ML estimates for real and hypothetical materials (not simulated directly)

We ran ML-DFT (r2SCAN) on a neutral La vacancy in LaYPd2Ga2 (space group P-3m1) (La-rich) and found that its formation energy is 3.45 eV. When BaCr2Fe6ReO13 (space group P-1, triclinic) is calculated with ML-r²SCAN+U (remark: without LO-TO splitting), the highest zone-center phonon frequency is 717 cm⁻¹. When TiMo2CeC2 (space group P63/mmc) is calculated with ML-DFT (r2SCAN), the resistivity at 300 K is 66 μΩ cm. When a BaRhTaO6(0001) slab (space group P312, trigonal) is calculated with ML-DFT (r2SCAN), the ionization potential is 3.42 eV. We ran ML-DFT (r2SCAN) on a Ta3B4 contact to 6H-SiC(0001) and found that its interface energy is 2.17 J/m². When Er5ScAg2Ge4 (space group Cmmm) is calculated with ML-DFT (r2SCAN), the plasma frequency is 2.30 eV. When ZnO-WO3-GeO2 glass (17 mol% WO3 and 11 mol% GeO2, balance ZnO) is calculated with ML-r²SCAN with HSE06's shift (remark: a learned potential made the glass; this method failed a lab check), the predicted Tauc gap is 3.61 eV. We ran ML-r²SCAN+rVV10 on a learned potential's paths on Ba vacancy migration in Ba5As8 (space group C2/m, monoclinic) (ion charge: 2, path: the easiest) and found that its migration barrier is 1.14 eV. We ran ML-r²SCAN+rVV10 on a Li2VSe2(0001) slab (space group R-3m, rhombohedral) and found that its ionization potential is 2.42 eV. When TiAl2Nb2 (space group C2/m, monoclinic) is calculated with ML-DFT-PBEsol, the shear modulus is 66 GPa. We ran ML-r²SCAN+U on LiMnSbO4 (space group P4_122, tetragonal) and found that its bulk modulus is 109 GPa. When Ca3LaTi4N8 (space group Pmm2) is calculated with ML-r²SCAN, from the Fermi surface, the mean plasma frequency is 2.12 eV.